Estimates from a network trained on simulations for known or invented materials (not calculations)

## Cd₅Sb₂Se₈ in I4̄m2, No. 119, neutral vacancy on the Se sublattice (V(Se)), in the selenium-rich limit
ML-r2SCAN+rVV10 results
defect formation energy: 1.9 eV

## Pb(SO₄)F₂ in P2₁/c, No. 14
ML-r2SCAN+rVV10 results
energy of formation: -1.6 eV/atom

## MnCrO₂ in P4/mmm, No. 123
ML-r2SCAN, quasi-harmonic to first order results
mean linear thermal expansion at 300 K by r2SCAN: 9 10⁻⁶/K

## Pt2Cu in P-3m1, (10-13) surface
ML-r2SCAN results
work function: 5.4 eV

## MgGa₂Te₄ in Pnma, No. 62, (101) slab
ML-r2SCAN results
surface energy: 0.3 J/m2

## In₃GeSb₄ in P4̄3m, No. 215
ML-r2SCAN+rVV10 results
bulk modulus: 44 GPa

## bowieite (Rh₂S₃), S self-interstitial (Sᵢ)
ML-HSE06 results
remark: further charges may be stable
transition level above valence band (+1/0): 0.5 eV

## C₁₅H₁₇As₅O₂ in P1̄, No. 2
ML-r2SCAN+rVV10 results
mean electron mass: 4 m_e

## Y₂ZnPtO₆ in P2₁/c, No. 14
ML-r2SCAN results
hole mass: 2.1 m_e

## Y₃Hf in contact with a-Al₂O₃
ML-r2SCAN results
remark: a learned potential made the glass
unrelaxed work of separation: 4.0 J/m²

## cubic AuZn(110) on top of hexagonal Hf₂S(0001)
ML-r2SCAN+rVV10 results
remark: this method failed a lab check
work of separation: 3.8 J/m²

## Sb(011̄2)/1L MoS₂ contact
ML-r2SCAN+rVV10 results
unrelaxed work of separation: 0.4 J/m²

## BaZnSbTe₄ in P1̄, No. 2
ML-r2SCAN results
energy of formation: -0.8 eV/atom

## amorphous Ti57Zr24Mg19 oxide
ML-r2SCAN results
remark: a learned potential made the glass
static dielectric constant: 25

## β-Al₁.₂₅In₀.₂₅Ga₀.₅O₃/β-Al₀.₂₅In₀.₅Ga₁.₂₅O₃ heterojunction (substrate: β-Ga₂O₃(010))
an ML model of a dielectric-dependent hybrid with spin–orbit coupling results
remark: this method failed a lab check
electron barrier from the first layer into the second: -1.1 eV

## amorphous Si88La7B5 oxynitride with 44% N
ML-r2SCAN results
remark: a learned potential made the glass
static dielectric constant: 7.2

## germanium zinc oxide glass (Ge₀.₉₇Zn₀.₀₃O₁.₉₇)
ML-r2SCAN with HSE06's shift results
remark: a learned potential made the glass; this method failed a lab check
estimated Tauc gap: 4.8 eV

## Rh, germanium dissolved at low concentration
ML-r2SCAN results
heat of solution from its element: -0.8 eV

## Hg₀.₃₁₂₅Mg₀.₆₈₇₅S₀.₅₆₂₅Te₀.₄₃₇₅/CdₓMg₁₋ₓSe (x = 0.625) heterojunction (substrate: Zn₀.₃₇₅Cd₀.₆₂₅Se(001))
ML-HSE06 with spin–orbit coupling results
remark: this method failed a lab check
hole barrier from the first layer into the second: 0.5 eV

## amorphous Si45La41Mg14 oxynitride with 8% N
ML-r2SCAN results
remark: a learned potential made the glass
formation energy: -3.1 eV/atom

## GeSe in Cmcm, No. 63, (130) slab
ML-r2SCAN+rVV10 results
ionization energy: 4.8 eV

## ZnGa₂O₄ in Fd3̄m, No. 227, Br on the O site (Br(O))
ML-r2SCAN with HSE06 band edges results
remark: further charges may be stable
transition level above valence band (+1/0): 4.4 eV

## β-Al1.25In0.5Ga0.25O3/β-Al0.75Ga1.25O3 on β-Al1.25In0.5Ga0.25O3(−201)
an ML model of a dielectric-dependent hybrid with spin–orbit coupling results
remark: this method failed a lab check
electron barrier from the first layer into the second: -0.1 eV

## TmNb₃O₉ in C2/m, No. 12, (001) slab, from the bulk band edges
ML-HSE06 results
remark: 4f levels left out
ionization energy: 7.3 eV

## double perovskite Sr₂ScSbO₆ in P2₁/c, No. 14
ML-r2SCAN results
remark: without LO-TO splitting
top optical phonon: 782 cm-1

## amorphous La72Ba28 oxide
ML-r2SCAN results
remark: a learned potential made the glass
static dielectric constant: 23

## Li₂Sb₂Se₃S in P1, No. 1
ML-r2SCAN+rVV10 results
hole mass: 0.5 m_e

## TmFe2B2 in I4/mmm, (116) surface
ML-r2SCAN results
work function: 3.6 eV

## Im-3m Li(110) on R-3m CuAlO2(01-12)
ML-r2SCAN+rVV10 results
remark: this method failed a lab check
work of separation: 1.1 J/m²

## Mg(0001)/1L PdS₂ contact
ML-r2SCAN+rVV10 with HSE06 band edges results
remark: this method failed a lab check
electron barrier: 0.7 eV

## Re2N2O9 in Pm, Cl on O's site
ML-HSE06 results
remark: further charges may be stable
transition level above valence band (+1/0): 1.0 eV

## amorphous SiO2/HfO2 with an oxide layer of 50% Ag and 50% Zr
ML-r2SCAN results
remark: a learned potential made the glass; this method failed a lab check; the HfO2 is largely crystalline
threshold shift: -0.68 V